Properties predicted by machine learning for materials that may not exist

Compound	Space group	System	Method	Remark	Result
Mn₃Cr₃P₂	I4̄, no. 82	neutral vacancy on the phosphorus sublattice (V(P)), P-rich conditions	ML-r²SCAN	-	energy of formation 3.00 eV
Ag₃VSe₄	P4̄3m, no. 215	-	ML-r²SCAN+rVV10	-	modulus of elasticity in shear 7.9 GPa
Al₀.₃₆Si₀.₂₇La₀.₂₆Y₀.₁₁O₁.₆₄ glass	-	-	ML-HSE	a learned potential made the glass	estimated band gap Eg including band-tail states 5.56 eV
aluminium arsenate	I4̄, no. 82	temperature: 300 K	ML-r²SCAN	-	κ_lat without phonon-isotope scattering 7.5 W/mK